ML-r2SCAN predicts that Rh₃Ni₁₂As (space group P4/mmm) has a predicted band gap of 0.00 eV.

ML-r2SCAN+rVV10 gives Na₄NbFeSe₅O (space group I4/mmm) a predicted band gap of 0.55 eV.

ML-r2SCAN gives La₂Ni₄InP₃ (space group P-4m2) a predicted band gap of 0.00 eV.

ML-r2SCAN predicts that Ba₂Nd₃Al₅In₂P₃ (space group P312) (remark: 4f levels left out) has a predicted band gap of 0.00 eV.

ML-r2SCAN gives Au₁₄ZnSb (space group P2₁/m) a predicted band gap of 0.00 eV.

ML-r2SCAN+U+rVV10 gives CaV3O6 (space group Cc) a predicted band gap of 0.47 eV.

ML-r2SCAN+U gives Y4Al2Cr3CuO16 (space group P1) a predicted band gap of 0.41 eV.

ML-r2SCAN gives Zn₂Cd₄Co₃O₁₈ (space group P-6m2) a predicted band gap of 0.00 eV.